Machine-learning estimates, not calculations

Pm-3m TiRu(111) on Pm-3m TbHg(111) by ML-r²SCAN+rVV10 → separation work 3.62 J/m2
CuAl$_2$ (101) covered by cubic La (100) by ML-r²SCAN+rVV10 → separation work 2.51 J/m2
P-3m1 La2O3(01-11) on R-3c NdAlO3(10-14) by ML-r²SCAN+rVV10 → separation work 1.45 J/m2
I4/mmm ZrH2(112) on P4/mbm V3B2(110) by ML-r²SCAN+rVV10 → separation work 3.28 J/m2
Pm-3m LaPb3(111) on Fm-3m Li2Te(111) by ML-r²SCAN+rVV10 (remark: this method failed a lab check: work of separation) → separation work 0.44 J/m2
NiO (100) covered by Pt (100) by ML-r²SCAN+rVV10 (remark: this method failed a lab check: work of separation) → separation work 1.58 J/m2
HfGeO$_4$ (112) (scheelite type) with an Ag (001) overlayer by ML-r²SCAN+rVV10 (remark: this method failed a lab check: a work of adhesion's change between two substrates) → ideal work of separation (W$_{sep}$) 1.19 J/m2
triclinic HfZrO$_4$ (001) [baddeleyite (001)] covered by Os (10$\bar{1}$1) by ML-r²SCAN+rVV10 (remark: this method failed a lab check: work of separation) → separation work 2.1 J/m2
P4/nmm SrHCl(001) on P-3m1 MgBe2N2(10-11) by ML-r²SCAN+rVV10 → separation work 0.25 J/m2
Pd(001) on NbSi2(11−21) (C40 structure) by ML-r²SCAN+rVV10 (remark: this method has passed no lab check, and failed one on pairs that react) → ideal work of separation (W$_{sep}$) 4.35 J/m2
Fd-3m TiW(100) [bcc (100)] on F-43m HfPdSn(100) by ML-r²SCAN+rVV10 (remark: this method failed a lab check: work of separation) → separation work 3.12 J/m2
Pnma LaInO3(100) on Fm-3m Li2Se(110) by ML-r²SCAN+rVV10 → separation work 1.27 J/m2